Task: estimate the ML-r2SCAN+rVV10 result for K2CoS2 [Ibam] (at 300 K).
Answer: lattice thermal conductivity without isotope scattering 1.96 W/m·K

Task: estimate the ML-r2SCAN result for orthorhombic MgCdS2 [#33] (at 300 K).
Answer: lattice thermal conductivity without isotope scattering 6.7 W/m·K

Q: What does ML-r2SCAN give for Cs3ThScInSn5Au3 [I-4] (at 300 K)?
A: The lattice thermal conductivity without isotope scattering is 0.60 W/m·K.

Q: What does ML-r2SCAN give for MgSi3C3 [Pm-3n] (temperature: 300)?
A: The isotopically pure average lattice thermal conductivity at 300 K (r2SCAN, BTE) is 39 W/m·K.

Q: What does ML-r2SCAN give for tetragonal K2EuAlO4 [#109] (temperature: 300)?
A: The isotopically pure average lattice thermal conductivity at 300 K (r2SCAN, BTE) is 2.46 W/m·K.

Q: What does ML-r2SCAN+rVV10 give for cubic HfSeS [#216] (at 300 K)?
A: The lattice thermal conductivity without isotope scattering is 7.2 W/m·K.

Task: estimate the ML-r2SCAN result for monoclinic Pt3SnO8 [#3].
Answer: isotopically pure average lattice thermal conductivity at 300 K (r2SCAN, BTE) 37 W/m·K

Q: What does ML-r2SCAN give for triclinic TlTiHF6 [#1] (at 300 K)?
A: The lattice thermal conductivity without isotope scattering is 0.65 W/m·K.

Task: estimate the ML-r2SCAN+rVV10 result for rhombohedral Rb4Li2MgBePo2S10 [#146] (at 300 K).
Answer: lattice thermal conductivity without isotope scattering 0.59 W/m·K

Q: What does ML-r2SCAN+rVV10 give for orthorhombic Zn3TeSe2 [#43] (at 300 K)?
A: The lattice thermal conductivity without isotope scattering is 10.5 W/m·K.

Q: What does ML-r2SCAN give for orthorhombic CsLaCdTe3 [#63]?
A: The isotopically pure average lattice thermal conductivity at 300 K (r2SCAN, BTE) is 0.75 W/m·K.

Task: estimate the ML-r2SCAN result for orthorhombic Rb2PbO3 [#36] (at 300 K).
Answer: lattice thermal conductivity without isotope scattering 1.20 W/m·K

Task: estimate the ML-r2SCAN result for NaSr4Y3N6 [Im-3m].
Answer: isotopically pure average lattice thermal conductivity at 300 K (r2SCAN, BTE) 3.5 W/m·K

Q: What does ML-r2SCAN give for orthorhombic Rb3Ca4Cd2F15 [#73] (at 300 K)?
A: The lattice thermal conductivity without isotope scattering is 1.36 W/m·K.

Q: What does ML-r2SCAN give for orthorhombic Li2HgSiO4 [#31] (at 300 K)?
A: The lattice thermal conductivity without isotope scattering is 3.5 W/m·K.

Q: What does ML-r2SCAN+rVV10 give for monoclinic MgSnSbP [#9] (at 300 K)?
A: The lattice thermal conductivity without isotope scattering is 8.6 W/m·K.